Approximate values from a learned model for known or invented materials.

We ran ML-r2SCAN+rVV10 on amorphous Si74Zr26 oxynitride with 31% N (remark: a learned potential made the glass) and found that its Young's modulus E is 116 GPa.
We ran ML-r2SCAN+rVV10 on a-B–Si–Zr–O (16.6 at.% B, 14.1 at.% Si, 5.4 at.% Zr and 63.9 at.% O) (remark: a learned potential made the glass) and found that its Young's modulus E is 47.9 GPa.
We ran ML-r2SCAN+rVV10 on a-BCN:H (58 at.% B, 8 at.% C, 29 at.% N and 5 at.% H, mass density 3.464 g cm⁻³) (remark: a learned potential made the glass) and found that its Young's modulus E is 698 GPa.
We ran ML-r2SCAN+rVV10 on amorphous Nb69Zr31 oxide (remark: a learned potential made the glass) and found that its Young's modulus E is 85 GPa.